Estimates, from a fitted model

# ML-estimated bulk modulus K [GPa]; ML-estimated shear modulus [gigapascals]
SiPd2.4Cu0.6: 175 58
Al0.96Fe0.032Mg0.04Na0.968O6Si2: 137 84
Zr-Ti compound Zr0.16Ti0.84 (P63/mmc): 99 41.3
Re2B: 402 183
Ta3BN6: 270 111
lanthanum tantalum oxide (LaTaO3): 179 82
copper cadmium manganese oxide (Cu1.73Cd0.27Mn2O7): 177 76
Mg3In0.01Sb1.4825Bi0.4975Te0.01: 41.6 14.8
CN2: 86 65
Hg-Pd compound Hg0.9Pd0.1: 46.9 9.5
Fe(GdS2)2: 76 32.5
yttrium iron sulfide (Y2Fe4S9): 63 27.2
strontium lutetium sulfide (SrLu2S4): 71 36.4
rubidium cobalt iodide (Rb4CoI6): 11.7 5.5
ruthenium hydride (Ru2H): 282 108
Mo2AsC: 247 128
Mn2GaC: 146 82
indium nitride (InN2): 165 83
holmium hexaboride: 168 83
Au0.9Sn0.1: 138 20.5
Mg0.962Ti0.0564Al0.098Si0.8836O2.989: 149 86
AlSb0.98P0.02 (F-43m): 58 31.4
Mo0.4W0.6Se2: 47.5 35.5
aluminum hydride (AlH2): 22.4 15.8